ML-r2SCAN gives intermetallic VTi4Cr3 [I4/mcm] a shear modulus of 35.0 GPa. ML-r2SCAN gives CuAsP [P2_1/c] a shear modulus of 46.8 GPa. ML-r2SCAN gives MgSc2N2 (magnesium scandium nitride) [R-3m] a shear modulus of 58 GPa. ML-r2SCAN+rVV10 predicts that LiPbCl3 [Pnma] has a shear modulus of 15.4 GPa.